Machine-learning estimates, not calculations

{"formula": "CoB(110) (Pnma)/Ru(0001) (P63/mmc) stack", "xc": "surrogate r2SCAN+rVV10", "separation work [J/m^2]": 4.7}
{"formula": "In(101) on top of rock salt-structured KBr(001)", "xc": "surrogate r2SCAN+rVV10", "remark": "this method failed a lab check: a work of adhesion's change between two substrates", "ideal work of separation (W_sep) [J/m^2]": 0.3}
{"formula": "BaAg5(10-10) (P6/mmm)/CoSi(100) (P213) stack", "xc": "surrogate r2SCAN+rVV10", "separation work [J/m^2]": 1.9}
{"formula": "PdSi(011) (Pnma)/Ba2ZnN2(110) (I4/mmm) stack", "xc": "surrogate r2SCAN+rVV10", "remark": "this method failed a lab check: work of separation", "separation work [J/m^2]": 2}
{"formula": "TbHg(100) (Pm-3m)/BaCO3(101) (Pnma) stack", "xc": "surrogate r2SCAN+rVV10", "remark": "this method failed a lab check: work of separation", "separation work [J/m^2]": 1.1}
{"formula": "LaZn5(11-21) (P6/mmm)/W2C(111) (Pbcn) stack", "xc": "surrogate r2SCAN+rVV10", "separation work [J/m^2]": 3.4}
{"formula": "Na2PtO2(010) (Immm)/Ba3In2O6(001) (I4/mmm) stack", "xc": "surrogate r2SCAN+rVV10", "separation work [J/m^2]": 0.8}
{"formula": "F-43m BP(111)B on P-3m1 MgBr2(0001)", "xc": "surrogate r2SCAN+rVV10", "separation work [J/m^2]": 0.2}
{"formula": "BaPd(010) (Cmcm)/Cu2HgGeS4(110) (I-42m) stack", "xc": "surrogate r2SCAN+rVV10", "remark": "this method failed a lab check: work of separation", "separation work [J/m^2]": 1.7}
{"formula": "TiO2(100) (P42/mnm)/SrMg2Bi2(10-11) (P-3m1) stack", "xc": "surrogate r2SCAN+rVV10", "separation work [J/m^2]": 0.7}
{"formula": "V(100) (Im-3m)/NbAu2(11-20) (P6/mmm) stack", "xc": "surrogate r2SCAN+rVV10", "separation work [J/m^2]": 3.9}
{"formula": "YIr2(111) (Fd-3m)/Sr3P2O8(0001) (R-3m) stack", "xc": "surrogate r2SCAN+rVV10", "remark": "this method failed a lab check: work of separation", "separation work [J/m^2]": 1.8}
{"formula": "Te(10-10) (P3121)/CaIn2P2(0001) (P63/mmc) stack", "xc": "surrogate r2SCAN+rVV10", "separation work [J/m^2]": 1}
{"formula": "Bi(01-12) (R-3m)/MoO2(100) (P42/mnm) stack", "xc": "surrogate r2SCAN+rVV10", "separation work [J/m^2]": 0.5}
{"formula": "Nb2AlC(0001) (P63/mmc)/Pt(110) (Fm-3m) stack", "xc": "surrogate r2SCAN+rVV10", "separation work [J/m^2]": 6}
{"formula": "Pm-3m Sr3SnO(100) on P6/mmm LaCu2(0001)", "xc": "surrogate r2SCAN+rVV10", "separation work [J/m^2]": 1.8}